Surrogate-model predictions

Q: What does surrogate r2SCAN+rVV10 give for C2/m CuAl(001) on Fm-3m GdSb(100)?
A: The work of separation is 1.7 J/m².

Q: What does surrogate r2SCAN+rVV10 give for P63/mmc Ti(0001) on Fm-3m HfB12(111)?
A: The work of separation is 8.7 J/m².

Q: What does surrogate r2SCAN+rVV10 give for Ac (111) (Fm-3m)/YbHg (110) (Pm-3m)?
A: The work of separation is 1.7 J/m².

Task: estimate the surrogate r2SCAN+rVV10 result for Pm-3m HoTl(111) on C2/m Nb2Se(100).
Answer: work of separation 1.9 J/m²

Q: What does surrogate r2SCAN+rVV10 give for the interface between Ca (111) and NbN (110) (remark: this method has passed no lab check, and failed one on pairs that react)?
A: The work of separation is 2.9 J/m².

Q: What does surrogate r2SCAN+rVV10 give for LaPb3 (111) (Pm-3m)/CaMg2As2 (0001) (P-3m1) (remark: this method failed a lab check: work of separation)?
A: The work of separation is 0.7 J/m².

Q: What does surrogate r2SCAN+rVV10 give for HfIr3 (111) (Pm-3m)/Zr (0001) (P6_3/mmc)?
A: The work of separation is 5.3 J/m².

Q: What does surrogate r2SCAN+rVV10 give for Zn(0001) on OsB2(110) (ruthenium diboride structure) (remark: this method has passed no lab check, and failed one on pairs that react)?
A: The work of separation is 2 J/m².